Estimated by a model fitted to DFT

{"compound": "Pm-3m NbIr3(111) on C2/m NbTe2(20-1)", "method": "ML-r2SCAN+rVV10", "separation work [J m-2]": 1.89}
{"compound": "TaN(101̄1) (P6̄m2) deposited on hexagonal TaS₂(0001)", "method": "ML-r2SCAN+rVV10", "separation work [J m-2]": 2.87}